This document contains no calculations or measurements, only machine-learned estimates of what each named method would give. Some random noise has been added.

For the work of adhesion (energy per area to part the interface into relaxed surfaces, leaving the impurity where the energy is lower) for a film of Ag(001) on rock salt-type HfC(001) with 4.7e14 atoms/cm² of P at the interface (remark: not checked against measurements), the estimated r2SCAN value is 0.8 J/m2.
System: Al3Sc(111) bonded to MgF2(110) (rutile structure) with N at a dose of 6.7e14 cm^-2 in between (remark: not checked against measurements); functional: estimated r2SCAN; impurity-modified work of separation: 0.9 J/m².
Estimated r2SCAN relaxed interfacial work of separation for the Ta(110)/FeB-type TiB(101) junction incorporating B at a coverage of 1 ML (remark: not checked against measurements): 4.73 J/m2.
Note on an overlayer of Pb(111) on YF3(111) (β-YF3 structure) with N at a dose of 4.2e14 cm^-2 at the buried interface (remark: this method failed a lab check: a work of adhesion's change between two substrates): relaxed film-substrate work of separation with estimated r2SCAN+rVV10 is 0.68 J/m².
For Au(111) on Mo-ended Mo2B(001) (CuAl2 structure) with 9.8e14 atoms/cm² of N where the two meet (remark: this method has passed no lab check, and failed one on pairs that react), we find the estimated r2SCAN+rVV10 relaxed work of adhesion to be 1.20 J/m².
